# Learned estimates of DFT results for known or invented materials (not first-principles results)

ML-r2SCAN+U shifted to the HSE06 gap predicts that ZnHf$_{3}$O$_{7}$ in #148 has a n at 589 nm of 2.08.
ML-r2SCAN predicts that tetragonal Hf4AlBi2 in I4/mcm, #140 has a K of 90 GPa.
ML-r2SCAN, against HSE06's band edges gives a sulfur interstitial in BaMnSc$_{2}$S$_{5}$ in #38 a depth ΔE of the deepest defect level from the closer of E$_{c}$ and E$_{v}$ of 0.73 eV.
ML-r2SCAN+U and HSE06 gives PoGePtO$_{4}$ in #19 a frequency ω of the strongest infrared-active mode of 689 cm-1.